Rough figures, taken from calculations and perturbed at random

| Formula | Symmetry | System | Theory | Remark | Result |
|---|---|---|---|---|---|
| wurtzite GaN | P63mc | Fe on Ga's site next to interstitial H | approximate hybrid DFT (HSE06) | - | binding energy (positive if they attract) (between neutral defects) 1.6 eV |
| monoclinic HfO2 | P21/c | Ba_Hf-Ca_Hf pair | approximate hybrid DFT (HSE06) | the host may rearrange around Ba_Hf–Ca_Hf(+1); a lower state of Ba_Hf–Ca_Hf(+1) may be missing; the host may rearrange around Ba_Hf–Ca_Hf(0) | transition level above valence band (+1/0) 1.15 eV |
| diamond cubic Si | Fd-3m | N on Si's site next to interstitial H | approximate hybrid DFT (HSE06) | - | binding energy (positive if they attract) (between neutral defects) 2.36 eV |
| theta-Al2O3 | - | N_O-Si_Al pair | approximate hybrid DFT (HSE06) | - | binding energy (positive if they attract) (N_O(0) + Si_Al(+1) → N_O–Si_Al(+1)) 0.18 eV |
| 4H-SiC | - | B_C-V_Si pair | approximate hybrid DFT (HSE06) | B_C–v_Si(-2) can rearrange into a lower defect; B_C–v_Si can rearrange into a lower defect | transition level above valence band (-2/-3) 2.12 eV |